Example 2.3. Ba$_{17}$Si$_{4}$ has an ML-estimated bulk modulus of 12.5 GPa.
Example 2.3. Mg$_{1.08}$Nb$_{0.9}$Cr$_{2.01}$Mn$_{2.01}$ has an ML-estimated microhardness of 5.6 GPa.